Machine-learning estimates, not calculations

- wurtzite ZnO, F_O-Ni_i pair: ML-estimated HSE06 (remark: shallow levels aren't counted) +2/+1 level relative to the VBM 1.58 eV
- baddeleyite-type HfO2, nearest-neighbour configuration of an extra N atom between lattice sites and Mn at an interstitial site: ML-estimated HSE06 (remark: shallow levels aren't counted) position of the -3/-4 level above the VBM 5.1 eV
- 4H-SiC, Y_Si-V_C pair: ML-estimated HSE06 (remark: shallow levels aren't counted) +1/0 level, VBM-referenced 1.73 eV
- monoclinic ZrO2, Re on Zr's site next to Te on O's site: ML-estimated HSE06 (remark: shallow levels aren't counted) ε(-1/-2) − E_V 4.73 eV
- germanium, Ga_Ge-Cr_i complex: ML-estimated HSE06 (remark: shallow levels aren't counted) (+1/0) level measured from the valence band maximum 0.41 eV
- alpha-Al2O3, empty O lattice site directly beside the Sr-on-Al substitution: estimated HSE06 (remark: shallow levels aren't counted) position of the -1/-2 level above the VBM 7.96 eV
- InGaZnO4 (P2/m), vacancy of In next to interstitial Fe, an ordered alloy: ML-estimated HSE06 (remark: shallow levels aren't counted) energy of the +3/+1 transition above the valence band top 0.48 eV
- rutile SnO2, In on Sn's site next to Ti on Sn's site: ML-HSE06 (remark: shallow levels aren't counted) location of ε(+1/0) above the valence band edge 0.45 eV
- diamond cubic Si (Fd-3m), Cu atom at an interstitial site paired with an extra, interstitial Ni atom: ML-estimated HSE06 (remark: shallow levels aren't counted) transition level above valence band (+1/0) 0.97 eV
- cubic BN, C_B substitution paired with interstitial iron: ML-predicted HSE06 (remark: shallow levels aren't counted) 0/-1 level, VBM-referenced 5.02 eV
- litharge-type SnO, In atom occupying a Sn site next to a Te_O substitution: ML-estimated HSE06 (remark: shallow levels aren't counted) +1/0 level relative to the VBM 0.16 eV
- w-AlN, nearest-neighbor pair of substitutional W on the Al sublattice and Cd in place of one Al atom: ML-HSE06 (remark: shallow levels aren't counted) ε(0/-1) above the valence band maximum 4.4 eV
- alpha-quartz SiO2 (P3221), extra, interstitial Cr atom paired with an extra, interstitial Na atom: ML-estimated HSE06 (remark: shallow levels aren't counted) +2/+1 thermodynamic level (from VBM) 3.46 eV
- bulk 2H-WS2, nearest-neighbour configuration of Ag occupying one W site and La occupying one W site: ML-HSE06 (remark: shallow levels aren't counted) ε(-1/-2) − E_V 0.83 eV
- cubic Y2O3 (Ia-3), Ga at a site normally held by Y paired with interstitial Fe at nearest-neighbour distance: estimated HSE06 (remark: shallow levels aren't counted) thermodynamic +2/+1 level above the valence band 2.35 eV
- quartz-type GeO2, complex of a nitrogen atom occupying an oxygen site and titanium substituting for germanium: ML-predicted HSE06 (remark: shallow levels aren't counted) transition level above valence band (+2/+1) 1.44 eV
- zinc-blende GaAs, V_As-Fe_i complex: ML-estimated HSE06 (remark: shallow levels aren't counted) transition level above valence band (+2/+1) 0.14 eV
- wurtzite BeO (P63mc), complex of Ca at a site normally held by Be and one W atom in place of a host Be atom at nearest-neighbour separation: ML-HSE06 (remark: shallow levels aren't counted) +3/+2 charge-state transition energy above the VBM 1.88 eV
- hexagonal La2O3 (P-3m1), F_O-Cr_i complex: ML-estimated HSE06 (remark: shallow levels aren't counted) transition level above valence band (0/-1) 4.76 eV
- wurtzite GaN (P63mc), Sn on Ga's site next to interstitial Cu: ML-HSE06 (remark: shallow levels aren't counted) transition level above valence band (+2/0) 2.52 eV
- HfZrO4 (Pc), As on Hf's site next to Li on Zr's site, an ordered alloy: ML-predicted HSE06 (remark: shallow levels aren't counted) ε(+1/0) above the valence band maximum 0.98 eV
- β-Ga2O3, first-neighbour pair formed by Mn at a site normally held by Ga and the B-on-Ga substitution: ML-HSE06 (remark: shallow levels aren't counted) position of the 0/-1 level above the VBM 2.75 eV
- tetragonal SrTiO3 (I4/mcm), nearest-neighbour configuration of a single K atom replacing Ti and Cu on the Ti sublattice: ML-estimated HSE06 (remark: shallow levels aren't counted) transition level for -1/-2 relative to the VBM 0.97 eV
- 2H-MoS2 (P63/mmc), Ti_Mo substitution paired with Ti in place of one Mo atom: ML-predicted HSE06 (remark: shallow levels aren't counted) thermodynamic -1/-2 level above the valence band 0.51 eV
- zinc-blende InP (F-43m), Ga_P-Ni_i complex: ML-estimated HSE06 (remark: shallow levels aren't counted) (+2/+1) level measured from the valence band maximum 0.23 eV
- fluorite CaF2, Na at a site normally held by Ca paired with a single Hf atom replacing Ca at nearest-neighbour distance: ML-HSE06 (remark: shallow levels aren't counted) position of the -1/-2 level above the VBM 9.39 eV
- β-Si3N4, 1NN complex of one Sn atom in place of a host Si atom with the Na_i defect: ML-estimated HSE06 (remark: shallow levels aren't counted) ε(-1/-3) − E_V 5.62 eV
- diamond, substitutional Au on the C sublattice next to a V_C vacancy: ML-estimated HSE06 (remark: shallow levels aren't counted) transition level for -2/-3 relative to the VBM 4.51 eV
- hafnon, HfSiO4, nearest-neighbour pair of the Ge_Hf substitutional defect and Ge on the Hf sublattice: ML-estimated HSE06 (remark: shallow levels aren't counted) -2/-4 level, VBM-referenced 5.43 eV
- zinc-blende SiGe, 1NN complex of P substituting for Ge with a single Bi atom replacing Si, an ordered alloy: ML-predicted HSE06 (remark: shallow levels aren't counted) +2/0 charge-state transition energy above the VBM 0.43 eV
- rutile TiO2 (P42/mnm), interstitial C next to interstitial Na: ML-estimated HSE06 (remark: shallow levels aren't counted) E(+1/0) − E_VBM 2.93 eV
- rock-salt MgO, Ti on Mg's site next to Zn on Mg's site: estimated HSE06 (remark: shallow levels aren't counted) transition level above valence band (+2/+1) 3.13 eV